Rough figures, taken from calculations and perturbed at random

Crystal  Symmetry  Case  Functional  Transition level above valence band (0/-2) [eV]
monoclinic HfO2  P21/c  Mg on Hf's site  approximate DFT-HSE06  1.81